Compound & Symmetry & Theory & m$_h$ [mₑ] \\
\hline
SmLuO$_2$(O$_2$) & Cm, No. 8 & ML-r2SCAN & 2.22 \\
BaMn(BO$_3$)$_2$ & R$\bar{3}$, No. 148 & ML-r2SCAN+U & 3.5 \\
Ca$_2$CdSn$_3$Te$_6$ & I422, No. 97 & ML-r2SCAN+rVV10 & 0.260 \\
AcBeGeH & P3m1, No. 156 & ML-r2SCAN & 0.37 \\